# Predictions of a model fitted to DFT (not calculations)

N4H12O6P2 [P-1, triclinic]; ML-r²SCAN+rVV10; estimated band gap 5.83 eV